ML estimates for known or invented materials.

When a (100)-oriented Tb₄B₃S surface [I4/mmm, tetragonal] is calculated with ML-r2SCAN, the workfunction is 3.09 eV.
We ran ML-PBEsol on a (010)-oriented Lu₃Pd₂Al₉ surface [Immm, orthorhombic] and found that its workfunction is 4.13 eV.
We ran ML-r2SCAN on the (001) surface of MgIn2 [Cmcm] and found that its workfunction is 3.95 eV.
We ran ML-r2SCAN on a (100)-oriented Sr₂Ta surface [Fm3̄m, cubic] and found that its workfunction is 2.56 eV.
We ran ML-r2SCAN on a (401̄)-oriented Ca₃Ag₄In₂ surface [C2/m, monoclinic] and found that its workfunction is 3.30 eV.
When a (001)-oriented YbRu₂Al₁₀ surface [Cmcm, orthorhombic] is calculated with ML-r2SCAN, the workfunction is 4.11 eV.
We ran ML-r2SCAN+rVV10 on a (100)-oriented AsAlTe₄ surface [P2/m, monoclinic] and found that its workfunction is 5.22 eV.
When a (201)-oriented ScGa₂Sn₉Rh₂ surface [Cmmm, orthorhombic] is calculated with ML-r2SCAN, the workfunction is 4.23 eV.